Estimates for ideal, clean interfaces

Q: What does ML-r2SCAN+rVV10 give for a film of Na(110) on N-terminated Ta₂N(112̄1) (remark: this method has passed no lab check, and failed one on pairs that react)?
A: The work of separation is 0.96 J/m².